Approximate values: calculated results with some random noise added.

The approximate r2SCAN number for the energy change on moving the impurity from the main interface site to the Ge site in the first atomic layer of Si0.5Ge0.5 of Te substituting for Ge or Si at the interface between Si0.5Ge0.5 and the Ge(001) substrate (sheet concentration of 1.55×10¹⁴ atoms/cm²) (remark: the alloy is an ordered stand-in) is 0.0 eV.
We report the approximate r2SCAN relative energy (Si site in bulk-like Si0.5Ge0.5 vs. main interface site) for substitutional Sn on Ge or Si sites at the Si0.5Ge0.5/Si(110) interface (sheet concentration of 1.19×10¹⁴ atoms/cm²) (remark: the alloy is an ordered stand-in) as 0.02 eV.
With exchange and correlation described by approximate r2SCAN, the E_rel (substitutional, Si atomic layer 3, main interface site = 0) for substitutional Sb on Ge or Si sites at the Si0.5Ge0.5/Si(111) interface (sheet concentration of 1.95×10¹⁴ atoms/cm²) (remark: the alloy is an ordered stand-in) is 0.0 eV.
Q: What is the approximate HSE06 E_rel (substitutional, Ge atomic layer 3, main interface site = 0) for Ga substituting for Ge or Si at the interface between Si0.5Ge0.5 and the Ge(001) substrate (sheet concentration of 1.55×10¹⁴ atoms/cm²) (remark: the alloy is an ordered stand-in)? A: about -0.04 eV.
With exchange and correlation described by approximate r2SCAN, the energy at the substitutional site in the sixth Ge atomic layer relative to the main interface site for Ga substituting for Ge or Si at the interface between Si0.5Ge0.5 and the Ge(001) substrate (sheet concentration of 1.55×10¹⁴ atoms/cm²) (remark: the alloy is an ordered stand-in) is about 0.00 eV.
The predicted E_rel (replacing Ga, GaN atomic layer 3, ref. main interface site) for Cd in place of Ga or In at the interface of In0.25Ga0.75N on GaN(0001) (2.85×10¹⁴ per cm²) (remark: a nearly equal site gives another shift), using approximate r2SCAN, is about 0.2 eV.
When Be in place of Ga or In at the interface of In0.25Ga0.75As on GaAs(001) (1.56×10¹⁴ per cm²) is treated with approximate r2SCAN, the E(Ga site, 7th GaAs atomic layer) − E(main interface site) is 0.09 eV.
In approximate r2SCAN, the energy at the substitutional site in the sixth Si atomic layer relative to the main interface site associated with substitutional Be on Ge or Si sites at the Si0.5Ge0.5/Si(001) interface (sheet concentration of 1.69×10¹⁴ atoms/cm²) (remark: the alloy is an ordered stand-in) is about 0.5 eV.
When S incorporated on the N sublattice at the Al0.25Ga0.75N-on-GaN(0001) interface (sheet concentration of 2.85×10¹⁴ atoms/cm²) is treated with approximate r2SCAN, the relative energy (N site in bulk-like GaN vs. main interface site) is about 0.00 eV.
According to approximate r2SCAN, the E_rel (substitutional, Ge atomic layer 3, main interface site = 0) for Tl in place of Ge at the interface of GaAs on Ge(001) (1.55×10¹⁴ per cm²) equals about 0.55 eV.
Property: energy difference ΔE for Ge-site substitution in bulk-like Ge, measured from the main interface site; system: S substituting for Ge or Si at the interface between Si0.5Ge0.5 and the Ge(001) substrate (sheet concentration of 1.55×10¹⁴ atoms/cm²) (remark: the alloy is an ordered stand-in); approximate HSE06 value: about 0.2 eV.
With exchange and correlation described by approximate r2SCAN, the energy difference ΔE for Si-site substitution in bulk-like Si, measured from the main interface site for substitutional Ga on Ge or Si sites at the Si0.5Ge0.5/Si(110) interface (sheet concentration of 1.19×10¹⁴ atoms/cm²) (remark: the alloy is an ordered stand-in) is 0.27 eV.
The short answer is that the approximate HSE06 energy of an interstitial in Ge away from the interface, relative to the main interface site for interfacial Cl_i in Si0.5Ge0.5/Ge(001) (sheet concentration of 1.55×10¹⁴ atoms/cm²) (remark: the alloy is an ordered stand-in) is 0.18 eV.
